YNb4Bi17O37 in #58 by ML-HSE -> electronic dielectric constant 5.34
ErAlF6 in Fm-3m by ML-r²SCAN -> high-frequency dielectric constant ε∞ (r2SCAN) 1.93